Predictions of a model fitted to DFT.

With ML-r2SCAN with HSE06 band edges, we obtain for silicon substituting for phosphorus in cubic LiCaP in F-43m, #216 (Δμ at the growth limit of lowest defect ΔHf) (remark: further charges may be stable) a defect formation energy E^f for a mid-gap Fermi level of 1.14 eV.

Calculations on Sc6Sb2Te3S in C2/m with ML-r2SCAN+rVV10 yield an estimated energy gap of 0.00 eV.

Calculations on the (010) surface of Cs2Ru(SO4)2·6H2O in P21/c (from the bulk band edges) with ML-HSE06 yield a VBM depth below vacuum of 4.91 eV.

With ML-r2SCAN with HSE06 band edges, we obtain for zinc substituting for arsenic in monoclinic Hf2RhIrAs2 in Pm, #6 (remark: further charges may be stable) a charge-state transition level (0/-1) referenced to the VBM of 0.00 eV.

With ML-r2SCAN+rVV10, we obtain for the hexagonal CuI(10-10)/SrMg2As2(0001) interface (remark: this method failed a lab check) a W_sep of 0.59 J/m².

Calculations on cubic ZrCo4Sn (211) in F-43m, #216 with ML-r2SCAN yield a WF of 4.12 eV.

With an ML model of a learned potential, we obtain for Si33.6Y2.7Sc1.9O37.1N24.7 glass a mass density (ρ) of 2.88 g cm⁻³.

With ML-r2SCAN, we obtain for monoclinic Ra2ZnGe6O15 (110) in C2/c, #15 (from the bulk band edges) a VBM depth below vacuum of 7.46 eV.

With ML-r2SCAN, we obtain for hexagonal LaPtIn in P-62m, #189 a bulk resistivity at room temperature of 65 uOhm cm.

Calculations on Ru(0001) on TiB(210) (FeB type) with ML-r2SCAN+rVV10 (remark: this method failed a lab check) yield a W_sep of 5.03 J/m².

With ML-r2SCAN, we obtain for trigonal V3MoMn8 in P3m1, #156 a free-carrier plasma frequency of 1.40 eV.

Calculations on Sc5Si3 on 6H-SiC(000-1) with ML-r2SCAN yield an energy per unit interface area of 1.56 J/m².

With an ML model of a dielectric-dependent hybrid + spin-orbit coupling, we obtain for the Sr0.5Pb0.5Ti0.25Ge0.75O3/Ba0.5Pb0.5Zr0.75Ge0.25O3 heterojunction, (001) orientation, at the in-plane lattice constant of Sr0.5Ca0.5HfO3 (remark: this method failed a lab check) a valence band step from the second layer to the first layer of 0.16 eV.

With ML-r2SCAN+rVV10, we obtain for rhombohedral Y2Te2S in R-3m, #166 an isotropic average of the lattice thermal conductivity tensor at 300 K without isotopic disorder (phonon Boltzmann equation, r2SCAN meta-GGA) of 4.2 W/mK.

Calculations on the Ga(010)/monolayer h-BN junction with ML-r2SCAN+rVV10 yield an unrelaxed work of separation W_sep of 0.22 J/m².

Calculations on monoclinic ordered K1.5Na1.5ScIn2O6 in C2/m, #12 with ML-r2SCAN yield an average electron effective mass of 0.41 m_0.

With ML-HSE06 + spin-orbit coupling, we obtain for the HgMgTe (Hg content 68.75%)/HgMgTe (Hg content 56.25%) heterojunction, (001) orientation, at the in-plane lattice constant of CdSe (remark: this method failed a lab check) a conduction band step from the first layer to the second layer of 0.28 eV.

Calculations on tungsten substituting for silicon in zinc silicate phase IV with an ML model of the study of a defect (r2SCAN, against HSE06's band edges) (remark: further charges may be stable) yield a defect formation energy E_f (EF at midgap, most favorable chemical potentials) of 0.20 eV.

Calculations on tetragonal Pt4Cu3Ge (114) in I4/mmm, #139 with ML-r2SCAN yield a WF of 5.14 eV.

With ML-r2SCAN, we obtain for hexagonal YRh2IrC (0001) in P6_3/m, #176 a surface formation energy of 2.06 J/m².

Calculations on amorphous Mg45La37Sr18 oxynitride with 21% N with ML-r2SCAN (remark: a learned potential made the glass) yield a formation energy per atom of -2.46 eV atom⁻¹.

With ML-r2SCAN, we obtain for Ca3Sr4O7 in Immm a r2SCAN-calculated ε_inf of 3.52.

Calculations on the SiGe (Ge content 87.5%)/SiGe (Ge content 28.125%) heterojunction, (110) orientation, at the in-plane lattice constant of Si0.25Ge0.75 with ML-HSE06 + spin-orbit coupling (remark: this method failed a lab check) yield a conduction band step from the first layer to the second layer of -0.30 eV.

Calculations on triclinic Ni3SiO5 (11-1) in P-1, #2 with ML-r2SCAN+U yield a VBM depth below vacuum of 5.81 eV.

Calculations on Li2Ti8BiO10 in R3 with ML-r2SCAN yield a shear modulus of 69 GPa.

Calculations on gallium-arsenic-selenium-sulfur glass (8 at.% Ga, 9 at.% As, 58 at.% Se and 25 at.% S) with ML-r2SCAN+D3 (remark: a learned potential made the glass) yield a formation energy per atom of -0.06 eV atom⁻¹.

With ML-r2SCAN, we obtain for monoclinic Y7InO12 (11-1) in C2/c, #15 a VBM depth below vacuum of 5.74 eV.

With ML-r2SCAN, we obtain for orthorhombic GeGa4O7 in Pmn2_1, #31 (calculated at 300 K) a monoisotopic lattice thermal conductivity of 5.1 W/mK.

Calculations on triclinic HoScGeAlO6 in P-1, #2 with ML-HSE06 yield an ε(0) of 16.0.

Calculations on amorphous Sb3Ge7Si2S88 with an ML model of a learned potential yield a mass density (ρ) of 2.19 g cm⁻³.

With ML-r2SCAN, quasi-harmonic to first order, we obtain for cubic Mn3Al3C in Fd-3m, #227 a mean linear thermal expansion coefficient at 300 K from r2SCAN of 12.7 ppm/K.

With ML-r2SCAN, we obtain for triclinic YPd3 (01-1) in P-1, #2 a surface formation energy of 1.49 J/m².